These calculated values have been blurred a little, so none is exact

With approximate hybrid DFT (HSE06), we obtain for a pair made of a titanium-for-aluminum substitution and a scandium-for-aluminum substitution (Ti_Al–Sc_Al) in wurtzite aluminum nitride a transition level above valence band (+1/0) of 3.54 eV.

Calculations on a pair made of a tungsten-for-hafnium substitution and a barium-for-hafnium substitution (W_Hf–Ba_Hf) in monoclinic hafnium oxide (space group P2₁/c, monoclinic) with approximate hybrid DFT (HSE06) (remark: some electrons of Ba_Hf–W_Hf(-3) may be the host's own) yield a transition level above valence band (-2/-3) of 5.42 eV.

With approximate hybrid DFT (HSE06), we obtain for a pair made of a carbon-for-nitrogen substitution and an arsenic-for-nitrogen substitution (C_N–As_N) in wurtzite gallium nitride (space group P6₃mc, hexagonal) a transition level above valence band (0/-1) of 1.45 eV.

With approximate hybrid DFT (HSE06), we obtain for a pair made of a germanium-for-silicon substitution and a boron-for-carbon substitution (Ge_Si–B_C) in 4H-silicon carbide a transition level above valence band (+1/0) of 0.04 eV.